## CuGaSeS (I212121), Zn on Cu's site, in the growth that favours it most
ML-r2SCAN with HSE06 band edges results
remark: further charges may be stable
E_form (E_F at midgap): 0.44 eV

## Ga0.9375Al0.0625As/In0.1875Al0.0625Ga0.75As0.5Sb0.5 interface on a (001) GaAs substrate
ML-HSE06 + spin-orbit coupling results
remark: this method failed a lab check
conduction band offset ΔE_c (positive if lower in Al0.0625Ga0.9375As): 0.07 eV